Estimates for ideal, clean interfaces

VP(10-10) [P6_3/mmc] on a BaTiO3(100) [P4mm] substrate by ML-r2SCAN+rVV10 (remark: this method failed a lab check: work of separation) => work of separation 1.17 J/m²
LaMg2(111) [Fd-3m] on a Ba3Nb2O8(0001) [R-3m] substrate by ML-r2SCAN+rVV10 (remark: this method failed a lab check: work of separation) => work of separation 1.02 J/m²
NbN(100) [Fm-3m] on a Ti3SiC2(0001) [P6_3/mmc] substrate by ML-r2SCAN+rVV10 => work of separation 3.58 J/m²
IrO2(110) [P4_2/mnm] on a Li3PO4(100) [Pnma] substrate by ML-r2SCAN+rVV10 (remark: this method failed a lab check: work of separation) => work of separation 1.23 J/m²
Ti2InN(0001) [P6_3/mmc] on a LaNi2(111) [Fd-3m] substrate by ML-r2SCAN+rVV10 => work of separation 3.07 J/m²
P-421c Pd4S(100) on Pm-3m RuAl(110) by ML-r2SCAN+rVV10 => work of separation 3.72 J/m²
MoSi2(001) [I4/mmm] on a Rh(100) [Fm-3m] substrate by ML-r2SCAN+rVV10 => work of separation 5.4 J/m²
Pm-3m TbZn(100) on Fm-3m NbN(100) by ML-r2SCAN+rVV10 => work of separation 2.61 J/m²